Machine-learning estimates, not calculations

| compound | symmetry | case | theory | remark | result |
|---|---|---|---|---|---|
| monoclinic HfO2 | P21/c | Re on Hf's site next to a vacancy of Hf | ML-predicted HSE06 | shallow levels aren't counted | transition level above valence band (-1/-2) 2.98 eV |
| monoclinic ZrO<sub>2</sub> | No. 14 | beryllium replacing zirconium next to carbon replacing oxygen (Be<sub>Zr</sub>–C<sub>O</sub>) | ML-estimated HSE06 | shallow levels aren't counted | transition level above valence band (0/-4) 3.88 eV |
| InGaZnO4 | P2/m | La on Ga's site next to interstitial Fe, an ordered alloy | surrogate HSE06 | shallow levels aren't counted | transition level above valence band (+2/+1) 1.7 eV |
| α-Al2O3 | R-3c | Br on O's site next to a vacancy of Al | ML-HSE06 | shallow levels aren't counted | transition level above valence band (+4/+3) 0.31 eV |
| C | Fd-3m | Ga on C's site next to Ru on C's site | ML-HSE06 | shallow levels aren't counted | transition level above valence band (+1/0) 3.47 eV |
| alpha-quartz SiO<sub>2</sub> | - | phosphorus replacing silicon next to rhenium replacing silicon (P<sub>Si</sub>–Re<sub>Si</sub>) | ML-predicted HSE06 | shallow levels aren't counted | transition level above valence band (0/-1) 6.3 eV |
| ordered Hf<sub>0.5</sub>Zr<sub>0.5</sub>O<sub>2</sub> | No. 7 | gallium replacing hafnium next to rhenium replacing zirconium (Ga<sub>Hf</sub>–Re<sub>Zr</sub>), compositionally ordered alloy | ML-HSE06 | shallow levels aren't counted | transition level above valence band (-2/-3) 4.97 eV |
| diamond cubic Si | No. 227 | chromium at an interstitial site next to iron at an interstitial site (Cr<sub>i</sub>–Fe<sub>i</sub>) | estimated HSE06 | shallow levels aren't counted | transition level above valence band (+1/0) 1.03 eV |
| 4H-SiC | P63mc | O on Si's site next to interstitial Cu | ML-HSE06 | shallow levels aren't counted | transition level above valence band (0/-1) 2.26 eV |
| CuAu-type In<sub>0.5</sub>Ga<sub>0.5</sub>As | - | rhenium replacing gallium next to a vacancy on the gallium sublattice (Re<sub>Ga</sub>–V<sub>Ga</sub>), compositionally ordered alloy | ML-HSE06 | shallow levels aren't counted | transition level above valence band (0/-1) 0.11 eV |
| β-Ga<sub>2</sub>O<sub>3</sub> | No. 12 | indium replacing gallium next to zinc replacing gallium (In<sub>Ga</sub>–Zn<sub>Ga</sub>) | ML-predicted HSE06 | shallow levels aren't counted | transition level above valence band (+1/0) 0.65 eV |